## Sr$_8$O$_7$(O$_2$) [C2/c, no. 15]
ML-r2SCANh results
static permittivity: 16

## La$_3$SeNS$_2$ [C2/m, no. 12]
ML-r²SCAN results
static permittivity: 17

## Zn$_4$InSbO$_8$ [Cmmm, no. 65]
ML-r²SCAN results
static permittivity: 17

## Y$_4$Al$_3$GaN$_8$ [P1, no. 1]
ML-r²SCAN results
static permittivity: 16

## Cs$_4$RbSiBiAs$_2$ [Cmmm, no. 65]
ML-r²SCAN results
static permittivity: 11

## Cs$_3$Nd$_6$CuAu$_2$Se$_{12}$ [Cmcm, no. 63]
ML-r2SCAN+rVV10 and HSE06 results
static permittivity: 14

## Ba4SbAsO [I4mm]
ML-r2SCAN and r2SCAN+rVV10 results
static permittivity: 27

## KH$_3$P$_2$O$_6$ [P2$_1$/c, no. 14]
ML-r2SCAN and PBEsol+U results
static permittivity: 5.6